Estimates for ideal, clean interfaces

With surrogate r2SCAN+rVV10, we obtain for tetragonal W5Si3 (101) on orthorhombic Nb2B3 (010) a work of separation of 4.35 J/m².